Crystal	Space group	Method	Localised surface plasmon Q factor (−ε1/ε2) for 633 nm light
Cu3IrLa2Sn4	P-4m2	ML-r²SCAN	0.18
Sc6AgTl	I4/mmm	ML-r²SCAN	0.12
P3V4	I-43d	ML-r²SCAN	0.12
FeMn4Rh6Zr	P-1	ML-r²SCAN	0.04
Li3Mo2N7Te3Zr5	I-4m2	ML-r²SCAN	0.01
Ga3NiPt4Sr2	P-4m2	ML-r²SCAN	0.43
Os3Pd4	R-3	ML-r²SCAN	0.71
Nb5PtW4	P4/mmm	ML-r²SCAN	0.32
AgCo3MgPdSc	P3m1	ML-r²SCAN	0.30
Ce3Al7Zn11Ag21Au14	P63/mmc	ML-r²SCAN	0.90
Sr2TaIn3RuAu10	P4/mmm	ML-r²SCAN	0.43
CaCu5-type Pt5Sr	-	ML-r²SCAN	0.42
GaIn3Pd12	P4/mmm	ML-r²SCAN	0.26
AlAu3SbTiZn	R-3m	ML-r²SCAN	0.10
CuMg4Sn7	P-1	ML-r²SCAN	1.18
CaFe	Pm-3m	ML-r²SCAN	0.31